Surrogate-model predictions for known or invented materials (not first-principles results)

ML-DD-RSH-CAM gives Cl vacancy in Al2SnS4Cl2 in Pnma (remark: further charges may be stable) a transition level ε(0/−1) measured from the VBM of 3.16 eV. ML-HSE06 hybrid DFT predicts that Ba vacancy in BaMg2As2 in P-3m1 (remark: further charges may be stable) has a transition level ε(0/−1) measured from the VBM of 0.09 eV. ML-r²SCAN+rVV10 with HSE06 band edges predicts that a vacancy on the gallium sublattice (V_Ga) in chalcopyrite-ordered GaSb0.5As0.5 (remark: further charges may be stable) has a transition level ε(0/−1) measured from the VBM of 0.06 eV. ML-HSE06 hybrid DFT predicts that a magnesium-for-thulium substitution (Mg_Tm) in Ag1 Se2 Tm1 in P2_12_12_1 (remark: further charges may be stable; 4f levels left out) has a transition level ε(0/−1) measured from the VBM of 0.02 eV. ML-HSE06 hybrid DFT predicts that a vacancy on the tellurium sublattice (V_Te) in Al2 Cu2 Se1 Te3 in C2 (remark: further charges may be stable) has a transition level ε(0/−1) measured from the VBM of 1.21 eV. ML-r²SCAN with HSE06 band edges gives a fluorine-for-oxygen substitution (F_O) in hafnium oxide in Pbcn (remark: further charges may be stable) a transition level ε(0/−1) measured from the VBM of 5.81 eV. ML-DD-RSH-CAM predicts that O vacancy in Au2InAlO4 in P-3m1 (remark: further charges may be stable) has a transition level ε(0/−1) measured from the VBM of 1.85 eV. ML-r²SCAN with HSE06 band edges predicts that a tin-for-arsenic substitution (Sn_As) in barium arsenate in R-3m (remark: further charges may be stable) has a transition level ε(0/−1) measured from the VBM of 1.81 eV. ML-HSE06 hybrid DFT predicts that a vacancy on the sulfur sublattice (V_S) in Cs1 Cu1 S1 in Cmcm (remark: further charges may be stable) has a transition level ε(0/−1) measured from the VBM of 2.54 eV. ML-HSE06 hybrid DFT gives a lithium-for-strontium substitution (Li_Sr) in strontium magnesium fluoride in Cmc2_1 (remark: further charges may be stable) a transition level ε(0/−1) measured from the VBM of 1.30 eV. ML-r²SCAN with HSE06 band edges predicts that a copper-for-zinc substitution (Cu_Zn) in zinc metavanadate in C2/m (remark: further charges may be stable) has a transition level ε(0/−1) measured from the VBM of 2.88 eV. ML-r²SCAN with HSE06 band edges gives a magnesium-for-indium substitution (Mg_In) in ordered In0.5Ga0.5P in P-4m2 (remark: further charges may be stable) a transition level ε(0/−1) measured from the VBM of 0.03 eV. ML-HSE06 hybrid DFT gives a carbon-for-antimony substitution (C_Sb) in rhodium diantimonide in P2_1/c (remark: further charges may be stable) a transition level ε(0/−1) measured from the VBM of 0.05 eV. ML-r²SCAN+rVV10 with HSE06 band edges gives a vacancy on the sulfur sublattice (V_S) in tungsten disulfide in P6_3/mmc (remark: further charges may be stable) a transition level ε(0/−1) measured from the VBM of 1.17 eV. ML-r²SCAN+rVV10 with HSE06 band edges gives a tellurium antisite on the beryllium site (Te_Be) in Be4 Mg9 Sr3 Te16 in P-43m (remark: further charges may be stable) a transition level ε(0/−1) measured from the VBM of 1.61 eV. ML-r²SCAN+rVV10 with HSE06 band edges gives N on S's site in MgS2 in Pa-3 (remark: further charges may be stable) a transition level ε(0/−1) measured from the VBM of 1.05 eV.